Rough figures, taken from calculations and perturbed at random.

The approximate DFT-HSE06 energy barrier for three-dimensional migration for diffusion of interstitial bromine in cubic In2O3 (indium(III) oxide) (No. 206, bixbyite, 1+ charge state) is about 1.4 eV.
Within approximate PBE0, the association energy (isolated defects minus complex) for V_O²⁺ + V_Sc³⁻ ⇌ (V_O–V_Sc)⁻ for the (V_O + V_Sc) complex in cubic scandia comes to about 2.80 eV.
For reference, the approximate DFT-r2SCAN upper limit of the migration energy for three-dimensional diffusion for diffusion of interstitial palladium in trigonal SiO2 (silica) (No. 154, α-quartz, neutral charge state) is 0.1 eV.
The approximate DFT-HSE06 data give the migration barrier Em in the [0 1 0] direction for diffusion of interstitial zinc in monoclinic Al2O3 (aluminum oxide) (No. 12, θ-phase, neutral charge state) as 0.61 eV.
What does approximate DFT-r2SCAN give for the association energy (isolated defects minus complex) for S_Si²⁺ + Sn_Si⁰ ⇌ (S_Si–Sn_Si)²⁺ of the (S_Si + Sn_Si) complex in diamond cubic silicon (No. 227)? 0.27 eV.
The approximate DFT-r2SCAN data give the E(d = 5.67 Å) − E(nearest pair) for q = +1 (lowest found) for the (As_Ga + Be_Ga) complex in zinc-blende gallium arsenide (No. 216) as 0.2 eV.
The association energy (isolated defects minus complex) for N_Ge⁰ + H_i⁻ ⇌ (N_Ge–H_i)⁻ obtained with approximate DFT-HSE06 for the (N_Ge + H_i) complex in germanium-I (remark: N_Ge–H_i(-1) may not be converged) is about 2.31 eV.
Approximate r2SCAN+rVV10 with HSE06 band edges puts the electron barrier from CsPbCl3 into BaTiO3 for an orthorhombic perovskite barium titanate (100)/cubic cesium lead chloride (100) heterostructure at -0.59 eV.
In approximate DFT-HSE06, the ΔE_seg (bulk Si → interface) associated with C_Ge or C_Si at the Si0.5Ge0.5/Si(110) interface (at a coverage of 1.19 × 10¹⁴ atoms cm⁻²) (remark: the alloy is an ordered stand-in) is -0.1 eV.
Going by approximate DFT-HSE06, the metastable E_CBM - E(3-/4-) for the (Ti_Hf + V_Hf) complex in monoclinic hafnia (No. 14) (remark: Ti_Hf–v_Hf(-4) may not be converged; Ti_Hf–v_Hf can rearrange into a lower defect) should be about 3.53 eV.
As for cobalt-vacancy-assisted migration of cobalt-site germanium in hexagonal Co (cobalt) (No. 194, hcp), the energy barrier for three-dimensional migration with approximate DFT-r2SCAN comes out at about 0.78 eV.
